| crystal | space group | method | result |
|---|---|---|---|
| Li20Sc15U3Sb2S40 | R-3m | ML-r2SCAN meta-GGA | volume per atom 19.0 A^3/atom |
| CaLaAgSeS2 | Pnma | ML-r2SCAN meta-GGA | phonon contribution to the Helmholtz free energy (T = 100 K) 22.5 meV per atom |